# Values estimated by a neural network for materials that may not exist (not simulated directly)

Compound, Symmetry, Case, Method, Specific surface energy [J m⁻²]
Na2BiScSe4, P2/c, (121) surface, ML-DFT-r2SCAN, 0.3
Li2TaO3, R-3c, (10-10) surface, ML-DFT-r2SCAN, 0.9